Estimates, from a fitted model

For each compound: ML-estimated band gap [eV]; ML-estimated mean atomic volume [Å³]; ML-estimated Debye temperature [K]; ML-estimated formation enthalpy per atom [eV per atom]
La$_4$EuBi$_2$S$_{10}$ 1.24 24.5 251 -1.9
Cd$_2$Si$_{0.1}$Ge$_{0.9}$O$_4$ 3.28 13.43 317 -1.7
WZnSrO$_5$ (C2/c) 3.55 13.07 343 -2.5
LuCsSe$_2$ 3.13 31.0 198 -1.9
Ce0.2Sm1.8O3 4.57 15.66 382 -3.8
Si$_{0.08}$SPb$_{0.92}$ 0.86 26.2 179 -0.51
AgCdN$_3$O$_6$ 2.91 13.33 228 -0.38
LaS$_{0.94}$Se$_{0.06}$Cl 3.45 25.2 275 -2.6